crystal & method & hole barrier from the film into the substrate [eV] \\
\hline
Pnnm InS(100) on P-6c2 BaTiSi3O9(0001) & ML-r2SCAN+rVV10 with HSE06 band edges & 1.61 \\